Output of a DFT surrogate for materials that may not exist:

rhombohedral Pt3S8 in R-3, #148 by ML-r2SCAN => intrinsic resistivity at 300 K 58 μΩ-cm
LaMg2Cd3Hg6 in Immm by ML-r2SCAN => intrinsic resistivity at 300 K 31.0 μΩ-cm
Zr9Ga12Cu8Sb4 in Immm by ML-r2SCAN => intrinsic resistivity at 300 K 49 μΩ-cm
orthorhombic Ag2Pt3Rb2Sn4 in Cmcm, #63 by ML-r2SCAN => intrinsic resistivity at 300 K 44.6 μΩ-cm
Ti4Y9N3 in P-3m1 by ML-r2SCAN => intrinsic resistivity at 300 K 166 μΩ-cm
tetragonal Ni3Sc in P-4m2, #115 by ML-r2SCAN => intrinsic resistivity at 300 K 18.0 μΩ-cm
triclinic Au4GaMg in P-1, #2 by ML-PBEsol+SOC => intrinsic resistivity at 300 K 14.6 μΩ-cm
Y2ZrN3 in P-3m1 by ML-r2SCAN => intrinsic resistivity at 300 K 19.4 μΩ-cm
tetragonal Ba3K4O24SrTa4W4 in P4/mmm, #123 by ML-r2SCAN => intrinsic resistivity at 300 K 16.9 μΩ-cm
trigonal CCrN3Ta3 in P3m1, #156 by ML-r2SCAN => intrinsic resistivity at 300 K 48 μΩ-cm
cubic MgNTi3 in Pm-3m, #221 by ML-r2SCAN => intrinsic resistivity at 300 K 39.9 μΩ-cm
tetragonal B4Os4Sr in P42/n, #86 by ML-r2SCAN => intrinsic resistivity at 300 K 146 μΩ-cm